{"compound": "Ba3Bi4KO12", "space_group": "P-42m", "method": "ML-r2SCAN+rVV10", "predicted E_g [eV]": 0.00}